None of the values below was calculated or measured; each is a machine-learned estimate of what the named method would yield. Some random noise has been added.

The short answer is that the ML-estimated r2SCAN segregation energy per dopant atom for Y5Sn3 on Si(001) with Bi at a site normally held by Si at the interface (remark: an idealized interface) is -1.2 eV.
Using ML-estimated HSE06, we find that the cluster binding energy (isolated neutral vacancy and dopants minus the neutral cluster) for the SBV complex in Ge is 2.5 eV.
The ML-estimated HSE06 number for the binding energy (drop in energy from two distant neutral defects to one neutral pair) of Ge at a site normally held by In immediately neighbouring one Zn atom in an interstitial position in bixbyite In2O3 is -0.4 eV.
Note that the ML-estimated HSE06 pair stabilization energy (energy saved by combining two neutral defects into a neutral complex) for a pair of adjacent defects in germanium comprising H on a host lattice site and an extra vanadium atom between lattice sites is 2.4 eV.
Method: ML-estimated r2SCAN; property: work of adhesion (energy per area to part the interface into relaxed surfaces, leaving the impurity where the energy is lower); structure: the Pd(001)/tungsten carbide-type MoC(10-10) stack with 6.8 atoms/nm² of N between the layers (remark: not checked against measurements); value: 2.3 J/m2.
Checked the ML-estimated r2SCAN impurity-modified work of separation for N-ended ε-TaN-type TaN(11-21) covered first with a sheet density of 5.7e14 O atoms per cm² and then with Cr(110) (remark: not checked against measurements) and got 2.3 J/m2.
